Rough figures, taken from calculations and perturbed at random.

For the Li_Mg–Ga_Mg complex in MgO (magnesium oxide) (No. 225), the pair binding energy (isolated defects minus complex) for Ga_Mg[−] + Li_Mg[−] ⇌ (Ga_Mg–Li_Mg)[2−] expected from approximate PBE0 is about -0.41 eV.
Within approximate r2SCAN, the pair binding energy (isolated defects minus complex) for O_S[0] + V_W[−] ⇌ (O_S–V_W)[−] for O on S's site next to a vacancy of W in 2H-WS2 (P63/mmc) comes to about 0.4 eV.
Q: What is the approximate r2SCAN pair binding energy (isolated defects minus complex) for Al_Ga[0] + N_O[5+] ⇌ (Al_Ga–N_O)[5+] for the N_O–Al_Ga complex in InGaZnO4 (IGZO) (No. 10, an ordered alloy) (remark: Al_Ga–N_O(+5) may not be converged; N_O(+5) may not be converged)? A: about 0.04 eV.
Here the pair binding energy (isolated defects minus complex) for Al_Hf[0] + F_O[+] ⇌ (Al_Hf–F_O)[+] for Al on Hf's site next to F on O's site in HfO2 (Pca21) is given by approximate r2SCAN as 0.18 eV.
For reference, the approximate PBE0 pair binding energy (isolated defects minus complex) for Ba_Hf[2−] + W_Hf[+] ⇌ (Ba_Hf–W_Hf)[−] for the W_Hf–Ba_Hf complex in monoclinic hafnia is 0.99 eV.
The value we adopt for the approximate r2SCAN pair binding energy (isolated defects minus complex) for P_In[0] + Zn_In[−] ⇌ (P_In–Zn_In)[−] of the Zn_In–P_In complex in cubic indium phosphide (No. 216) is -0.16 eV.
Property: pair binding energy (isolated defects minus complex) for V_Ge[−] + H_i[+] ⇌ (V_Ge–H_i)[0]; system: the H_i–V_Ge complex in α-quartz germania (No. 152) (remark: v_Ge–H_i can rearrange into a lower defect; v_Ge can rearrange into a lower defect); approximate PBE0 value: 3.58 eV.
Going by approximate r2SCAN, the pair binding energy (isolated defects minus complex) for N_O[−] + V_O[0] ⇌ (N_O–V_O)[−] for N on O's site next to a vacancy of O in cubic Y2O3 (Ia-3) should be -0.38 eV.
The approximate r2SCAN number for the pair binding energy (isolated defects minus complex) for La_Ca[0] + Y_Ca[+] ⇌ (La_Ca–Y_Ca)[+] of the Y_Ca–La_Ca complex in α-calcium fluoride is 0.34 eV.
Here the pair binding energy (isolated defects minus complex) for O_N[+] + Si_Ga[+] ⇌ (O_N–Si_Ga)[2+] for the Si_Ga–O_N complex in alpha-gallium nitride is given by approximate HSE06 as -0.9 eV.
For the Ba_Hf–Al_Hf complex in monoclinic hafnia (No. 14), approximate HSE06 gives the pair binding energy (isolated defects minus complex) for Al_Hf[−] + Ba_Hf[2−] ⇌ (Al_Hf–Ba_Hf)[3−] as 0.50 eV.
Entry for S on P's site next to a vacancy of P in zinc-blende InP (F-43m): approximate r2SCAN pair binding energy (isolated defects minus complex) for S_P[+] + V_P[+] ⇌ (S_P–V_P)[2+] = about 0.07 eV.
